Within ML-r2SCAN, MgZnSn in P3m1 is found to have a spectral width of the hyperbolic regime of 0.001 eV.
Ba3PdAu14N in Pmm2 was studied in ML-r2SCAN, where its λ at the reflectance dip equals 490 nm.